Estimates from a network trained on simulations (not simulated directly).

According to ML-r2SCAN on a learned potential's paths, Ga vacancy diffusion in GaN (space group #216) (ion charge: 3, path: the easiest) has a migration barrier of 2.12 eV. According to ML-HSE06 on a learned potential's paths, O vacancy diffusion in BeNa₂O₂ (space group #122) (ion charge: 2, path: the easiest) has a migration barrier of 0.87 eV. At the ML-r2SCAN+U on a learned potential's paths level, P vacancy diffusion in CrMnLiP₄O₁₃ (space group #1) (ion charge: 3, path: the easiest) shows a migration barrier of 2.09 eV. At the ML-r2SCAN on a learned potential's paths level, Mg migration by the interstitial mechanism in CaMgGa4O8 (space group Fd-3m) (charge: 2, path: the easiest) shows a migration barrier of 0.59 eV. According to ML-r2SCAN+rVV10 on a learned potential's paths, Tl vacancy diffusion in Cr₇Tl₇CsSbTe₂₄ (space group #2) (ion charge: 3, path: the easiest) has a migration barrier of 0.93 eV. According to ML-HSE06 on a learned potential's paths, Sr migration by the vacancy mechanism in Sr3La6Si3O17 (space group Cc) (charge: 2, path: the easiest) has a migration barrier of 1.63 eV. According to ML-HSE06 on a learned potential's paths, Be vacancy diffusion in Be₃Se₃As₂P₄ (space group #189) (ion charge: 2, path: the easiest) has a migration barrier of 1.90 eV. According to ML-HSE06 on a learned potential's paths, Te migration by the vacancy mechanism in GeSn2Te4 (space group R-3m) (charge: -2, path: the easiest) has a migration barrier of 0.84 eV. At the ML-HSE06 on a learned potential's paths level, O vacancy diffusion in Cu₂Y₂O₅ (space group #189) (ion charge: -2, path: the easiest) shows a migration barrier of 0.71 eV. At the ML-r2SCAN on a learned potential's paths level, C vacancy diffusion in Ga₂Nb₄C (space group #227) (path: the easiest) shows a migration barrier of 3.39 eV. According to ML-HSE06 on a learned potential's paths, Cuᵢ migration in InCuS₂ (space group #122) (ion charge: 1, path: the easiest) has a migration barrier of 0.11 eV. At the ML-r2SCAN on a learned potential's paths level, Gaᵢ migration in Ga₁₂Au₄Sr (space group #204) (path: the easiest) shows a migration barrier of 0.37 eV. At the ML-HSE06 on a learned potential's paths level, Mgᵢ migration in WMg₃N₄ (space group #31) (ion charge: 2, path: the easiest) shows a migration barrier of 0.64 eV. At the ML-HSE06 on a learned potential's paths level, Agᵢ migration in NiAg₂Ba₂O₂Te₂ (space group #139) (ion charge: 1, path: the easiest) shows a migration barrier of 0.02 eV. At the ML-HSE06 on a learned potential's paths level, Sc vacancy diffusion in Sn₁₄H₁₄ScN₅O₃ (space group #13) (ion charge: 1, path: the easiest) shows a migration barrier of 2.14 eV. According to ML-r2SCAN on a learned potential's paths, Ge vacancy diffusion in Fe₄Ge₅ (space group #83) (path: the easiest) has a migration barrier of 0.56 eV. According to ML-r2SCAN on a learned potential's paths, Ti vacancy diffusion in Sn₂Ti (space group #140) (path: the easiest) has a migration barrier of 1.58 eV. At the ML-r2SCAN on a learned potential's paths level, Al migration by the vacancy mechanism in Al (space group I41/amd) (path: the easiest) shows a migration barrier of 0.54 eV. At the ML-r2SCAN+rVV10 on a learned potential's paths level, Ge migration by the vacancy mechanism in GeSe (space group Pnma) (charge: 2, path: the easiest) shows a migration barrier of 0.90 eV. According to ML-HSE06 on a learned potential's paths, Oᵢ migration in VBiO₄ (space group #141) (path: the easiest) has a migration barrier of 1.25 eV. According to ML-r2SCAN on a learned potential's paths, Ti vacancy diffusion in Ti₅Gd₇O₂₀ (space group #26) (ion charge: -1, path: the easiest) has a migration barrier of 2.49 eV. According to ML-r2SCAN on a learned potential's paths, Ptᵢ migration in GePdPt (space group #160) (path: the easiest) has a migration barrier of 0.82 eV. At the ML-r2SCAN on a learned potential's paths level, S vacancy diffusion in OsPS (space group #14) (ion charge: -2, path: the easiest) shows a migration barrier of 2.79 eV. At the ML-r2SCAN on a learned potential's paths level, Cu vacancy diffusion in ZnCu₂GeS₄ (space group #82) (ion charge: 1, path: the easiest) shows a migration barrier of 1.03 eV. At the ML-r2SCAN+U on a learned potential's paths level, O migration by the vacancy mechanism in Gd2O3 (space group R-3c) (charge: -2, path: the easiest) shows a migration barrier of 0.84 eV. According to ML-r2SCAN on a learned potential's paths, O vacancy diffusion in ZrCaO₃ (space group #12) (ion charge: -2, path: the easiest) has a migration barrier of 0.74 eV. At the ML-r2SCAN+rVV10 on a learned potential's paths level, Oᵢ migration in IrBiO₃ (space group #15) (path: the easiest) shows a migration barrier of 0.91 eV. At the ML-r2SCAN on a learned potential's paths level, Ca vacancy diffusion in CaSi₂Te₅ (space group #2) (ion charge: 2, path: the easiest) shows a migration barrier of 1.28 eV. According to ML-r2SCAN+rVV10 on a learned potential's paths, Au migration by the interstitial mechanism in Rb3AuSe2 (space group R-3c) (charge: 2, path: the easiest) has a migration barrier of 0.41 eV. At the ML-r2SCAN on a learned potential's paths level, Rhᵢ migration in Rh₉Pd₈Eu₃Yb₄ (space group #107) (path: the easiest) shows a migration barrier of 0.66 eV. At the ML-r2SCAN on a learned potential's paths level, O vacancy diffusion in Bi₂TeO₆ (space group #41) (ion charge: -2, path: the easiest) shows a migration barrier of 0.58 eV. At the ML-r2SCAN on a learned potential's paths level, O migration by the vacancy mechanism in AgSb(PO4)2 (space group P-3) (charge: -2, path: the easiest) shows a migration barrier of 0.89 eV.